Task: estimate the ML-r2SCAN with HSE06 band edges result for a Pd_O center in LaNO₄ (P2₁/c) (under the most favorable growth conditions for the defect) (remark: further charges may be stable).
Answer: formation energy with Fermi level at valence band top (charge +1) 0.52 eV

Task: estimate the ML-r2SCAN with HSE06 band edges result for Zr on Mg's site in MgF2 (P42/mnm) (in the growth that favours it most) (remark: further charges may be stable).
Answer: formation energy with Fermi level at valence band top (charge +1) -4.10 eV

Q: What does ML-r2SCAN+rVV10 with HSE06 band edges give for a Vac_Br center in CsSn₂Br₅ (I4/mcm) (under the most favorable growth conditions for the defect) (remark: further charges may be stable)?
A: The formation energy with Fermi level at valence band top (charge +1) is -1.21 eV.

Q: What does ML-r2SCAN+rVV10 with HSE06 band edges give for a Cl_Se center in SiSeS (P2₁/c) (under the most favorable growth conditions for the defect) (remark: further charges may be stable)?
A: The formation energy with Fermi level at valence band top (charge +1) is -0.41 eV.

Q: What does ML-r2SCAN with HSE06 band edges give for a Hᵢ center in La₃Mo₄O₁₆F (P1̄) (under the most favorable growth conditions for the defect) (remark: further charges may be stable)?
A: The formation energy with Fermi level at valence band top (charge +1) is -2.55 eV.

Q: What does ML-r2SCAN with HSE06 band edges give for a Ge_Cd center in Cd₂GeSiP₄ (I4̄) (under the most favorable growth conditions for the defect) (remark: further charges may be stable)?
A: The formation energy with Fermi level at valence band top (charge +1) is 0.35 eV.

Task: estimate the ML-r2SCAN with HSE06 band edges result for a Mg_Cu center in Sr₂CuGaO₃S (P4/nmm) (under the most favorable growth conditions for the defect) (remark: further charges may be stable).
Answer: formation energy with Fermi level at valence band top (charge +1) 1.27 eV

Q: What does ML-r2SCAN+rVV10 with HSE06 band edges give for a Rh_Co center in NaCoHfS₃ (P2₁/m) (under the most favorable growth conditions for the defect) (remark: further charges may be stable)?
A: The formation energy with Fermi level at valence band top (charge +1) is 0.33 eV.

Q: What does ML-r2SCAN+rVV10 with HSE06 band edges give for a Li_Sn center in tin(IV) fluoride (SnF₄) (I4/mmm) (under the most favorable growth conditions for the defect) (remark: further charges may be stable)?
A: The formation energy with Fermi level at valence band top (charge +1) is 4.26 eV.

Task: estimate the ML-r2SCAN with HSE06 band edges result for V on Nb's site in Ba2GaNbO6 (Fm-3m) (in the growth that favours it most) (remark: further charges may be stable).
Answer: formation energy with Fermi level at valence band top (charge +1) 0.34 eV

Task: estimate the ML-r2SCAN+rVV10 with HSE06 band edges result for interstitial H in MgHgCa2Se4 (I-42m) (in the growth that favours it most) (remark: further charges may be stable).
Answer: formation energy with Fermi level at valence band top (charge +1) -0.11 eV

Task: estimate the ML-r2SCAN with HSE06 band edges result for a Hᵢ center in Rb₆GeP₂O₁₀ (P4₂/n) (under the most favorable growth conditions for the defect) (remark: further charges may be stable).
Answer: formation energy with Fermi level at valence band top (charge +1) -1.75 eV

Q: What does ML-r2SCAN with HSE06 band edges give for Al on O's site in CsNa2P3O9 (P-1) (in the growth that favours it most) (remark: further charges may be stable)?
A: The formation energy with Fermi level at valence band top (charge +1) is 1.10 eV.

Q: What does ML-r2SCAN with HSE06 band edges give for a S_As center in Ba₂BiAsO₆ (C2/m) (under the most favorable growth conditions for the defect) (remark: further charges may be stable)?
A: The formation energy with Fermi level at valence band top (charge +1) is -0.10 eV.

Q: What does ML-r2SCAN+rVV10 with HSE06 band edges give for a N_Se center in Na₃Tm₂InSe₆ (C2/m) (under the most favorable growth conditions for the defect) (remark: further charges may be stable)?
A: The formation energy with Fermi level at valence band top (charge +1) is 2.68 eV.

Task: estimate the ML-r2SCAN with HSE06 band edges result for interstitial H in ZnSiAsP (I212121) (in the growth that favours it most) (remark: further charges may be stable).
Answer: formation energy with Fermi level at valence band top (charge +1) 0.81 eV